Properties predicted by machine learning for possibly hypothetical materials (not first-principles results).

We ran ML-r2SCAN meta-GGA on a neutral missing copper atom (v_Cu) in YCu2Ge2 (I4/mmm, no. 139) (copper-rich environment) and found that its net moment change is 0.00 Bohr magnetons.
We ran ML-r2SCAN meta-GGA on a neutral B vacancy in Zn8CrGa4B4Ru (I4/mmm) (B-rich) and found that its net moment change is 0.00 Bohr magnetons.